# Values estimated by a neural network for known or invented materials (not first-principles results)

With ML-r²SCAN, we obtain for Ba5GeSi2 (#140) a plasmonic quality −ε1/ε2 at 633 nm of 0.00. Calculations on Sr3Sn4PPd4Rh2 (Cmm2) with ML-r²SCAN yield a plasmonic quality −ε1/ε2 at 633 nm of 0.44. With ML-r²SCAN, we obtain for TiCoIr6 (#225) a plasmonic quality −ε1/ε2 at 633 nm of 0.16. With ML-r²SCAN, we obtain for BaAgPd2Ga (#119) a plasmonic quality −ε1/ε2 at 633 nm of 0.42. With ML-r²SCAN, we obtain for Ni6ZrSe2 (P-62m) a plasmonic quality −ε1/ε2 at 633 nm of 0.09. Calculations on Y2PtZr (#11) with ML-r²SCAN yield a plasmonic quality −ε1/ε2 at 633 nm of 0.10. With ML-r²SCAN, we obtain for ordered RhSn0.5Ge0.5 (#59) a plasmonic quality −ε1/ε2 at 633 nm of 0.16. With ML-r²SCAN, we obtain for Si4Ni7AsRh (#93) a plasmonic quality −ε1/ε2 at 633 nm of 0.05.